Surrogate-model predictions

Crystal	Space group	System	Method	Remark	Result
monoclinic ZrO2	-	nearest-neighbor pair of a Fe interstitial and Si substituting for Zr	surrogate HSE06	shallow levels aren't counted	energy of the 0/-1 transition above the valence band top 4.69 eV
zinc-blende SiGe	F-43m	complex of substitutional Al on the Si sublattice and S in place of one Si atom, an ordered alloy	ML-predicted HSE06	shallow levels aren't counted	ε(+1/0) − E_V 0.71 eV